AsSe2 in bilayer form
functional: ML-r²SCAN+rVV10
remark: this method failed a lab check
W_sep: 0.303 J/m2

bilayer LiS
functional: ML-r²SCAN+rVV10
remark: this method failed a lab check
W_sep: 0.285 J/m2

MgIn2Se4 in bilayer form
functional: ML-r²SCAN+rVV10
remark: this method failed a lab check
W_sep: 0.256 J/m2

TaCoS3 in bilayer form
functional: ML-r²SCAN+rVV10
remark: this method failed a lab check
W_sep: 0.331 J/m2

bilayer LiCSeO3F3
functional: ML-r²SCAN+rVV10
remark: this method failed a lab check
W_sep: 0.161 J/m2

InSb2S4Cl in bilayer form
functional: ML-r²SCAN+rVV10
remark: this method failed a lab check
W_sep: 0.412 J/m2

SnGeTe3 in bilayer form
functional: ML-r²SCAN+rVV10
remark: this method failed a lab check
W_sep: 0.317 J/m2

bilayer AuCl
functional: ML-r²SCAN+rVV10
remark: this method failed a lab check
W_sep: 0.258 J/m2

Zr5As2Se4 in bilayer form
functional: ML-r²SCAN+rVV10
remark: this method failed a lab check
W_sep: 0.382 J/m2

TaCo2Te2 in bilayer form
functional: ML-r²SCAN+rVV10
remark: this method failed a lab check
W_sep: 0.378 J/m2

bilayer MnCl2 (group 164)
functional: ML-r²SCAN+rVV10
remark: this method failed a lab check
W_sep: 0.188 J/m2

I2O3 in bilayer form
functional: ML-r²SCAN+rVV10
remark: this method failed a lab check
W_sep: 0.482 J/m2

Zr5P2Te4 in bilayer form
functional: ML-r²SCAN+rVV10
remark: this method failed a lab check
W_sep: 0.381 J/m2

NbNi2Te2 in bilayer form
functional: ML-r²SCAN+rVV10
remark: this method failed a lab check
W_sep: 0.376 J/m2

CuC2S2O6F6 in bilayer form
functional: ML-r²SCAN+rVV10
remark: this method failed a lab check
W_sep: 0.162 J/m2

VPS3 in bilayer form
functional: ML-r²SCAN+rVV10
remark: this method failed a lab check
W_sep: 0.264 J/m2